Learned estimates of DFT results for known or invented materials

- LaScGa₄FeO [Amm2]: ML-r2SCAN meta-GGA predicted band gap 0.00 eV